Surrogate-model predictions

crystal & functional & remark & result \\
\hline
P63/m Nb3Se4(10-10) on R-3c AlF3(11-20) & ML-estimated r2SCAN+rVV10 & this method failed a lab check: work of separation & ideal work of separation (W$_{sep}$) 0.76 J/m2 \\
Fm$\bar{3}$m cobalt disilicide (110)/P6/mmm NdGa$_2$(0001) interface & ML-estimated r2SCAN+rVV10 & - & ideal work of separation (W$_{sep}$) 3.1 J/m2 \\
Pm-3m LuPd(111) on Pbcm TlF(001) & ML-estimated r2SCAN+rVV10 & this method failed a lab check: work of separation & ideal work of separation (W$_{sep}$) 1.73 J/m2 \\
Pbam PbZrO3(100) on Pnma Sb2Se3(100) & ML-estimated r2SCAN+rVV10 & - & ideal work of separation (W$_{sep}$) 0.43 J/m2 \\
P6$_3$/mmc palladium monotelluride (10$\bar{1}$0)/P$\bar{4}$2$_1$c tetrapalladium sulfide (100) interface & ML-estimated r2SCAN+rVV10 & - & ideal work of separation (W$_{sep}$) 2.18 J/m2 \\
Rh(111) on VC(110) (rock salt structure) & ML-estimated r2SCAN+rVV10 & this method has passed no lab check, and failed one on pairs that react & separation work 5.05 J/m2 \\
Pm$\bar{3}$m HoTl(110)/Ia$\bar{3}$ indium oxide (110) interface & ML-estimated r2SCAN+rVV10 & this method failed a lab check: work of separation & ideal work of separation (W$_{sep}$) 3.25 J/m2 \\
P63/mmc Be(0001) on P4/nmm LaSF(001) & ML-estimated r2SCAN+rVV10 & this method failed a lab check: work of separation & ideal work of separation (W$_{sep}$) 0.7 J/m2 \\
P$\bar{4}$2$_1$c Pd$_4$Se(001)/I4/mmm strontium peroxide (001) interface & ML-estimated r2SCAN+rVV10 & this method failed a lab check: work of separation & ideal work of separation (W$_{sep}$) 1.11 J/m2 \\
Cmcm niobium monoboride (001)/C2/m Ti$_8$Se$_3$(001) interface & ML-estimated r2SCAN+rVV10 & - & ideal work of separation (W$_{sep}$) 3.94 J/m2 \\
Pm-3m PrHg(111) on P42/nmc Nb4O5(100) & ML-estimated r2SCAN+rVV10 & - & ideal work of separation (W$_{sep}$) 2.77 J/m2 \\
Cmcm indium phosphate (112)/P4$_2$/mnm tin dioxide (100) interface & ML-estimated r2SCAN+rVV10 & - & ideal work of separation (W$_{sep}$) 0.64 J/m2 \\
P6$_3$/mmc zirconium(10$\bar{1}$1)/P2$_1$/c molybdenum dioxide (10$\bar{1}$) interface & ML-estimated r2SCAN+rVV10 & - & ideal work of separation (W$_{sep}$) 4.25 J/m2 \\
P6/mmm CoSn(10$\bar{1}$0)/P4/mmm Sr$_2$Nb$_5$O$_9$(001) interface & ML-estimated r2SCAN+rVV10 & - & ideal work of separation (W$_{sep}$) 1.53 J/m2 \\
Ce(111) on ZrN(110) (rock salt structure) & ML-estimated r2SCAN+rVV10 & this method has passed no lab check, and failed one on pairs that react & separation work 3.3 J/m2 \\
P2$_1$3 PdGa(110)/Cmc2$_1$ strontium pyroniobate (010) interface & ML-estimated r2SCAN+rVV10 & this method failed a lab check: work of separation & ideal work of separation (W$_{sep}$) 0.89 J/m2 \\